Surrogate-model predictions

formula, functional, work of separation W_sep [J/m^2]
I4/m Ti5Se4(110) on P4/mbm Hf3Si2(100), ML-r2SCAN+rVV10, 2.74
rhombohedral B6P(0001) on top of cubic Cu2O(111), ML-r2SCAN+rVV10, 2.88